Machine-learning estimates, not calculations

When the Co2FeGa (100)/FeNi3 (110) interface is calculated with ML-predicted r2SCAN+rVV10, the work of separation is 4.7 J/m².